Surrogate-model predictions for materials that may not exist:

Crystal, Method, Density [g/cm³]
a-Ge0.65Y0.31Ti0.04OxNy (N/(N+O) = 0.07), an ML model of a learned potential, 4.2